{"compound": "ZrV₄CuPdS₁₀", "space_group": "P6₃/mmc, #194", "method": "ML-DFT (r2SCAN)", "predicted energy gap [eV]": 0.00}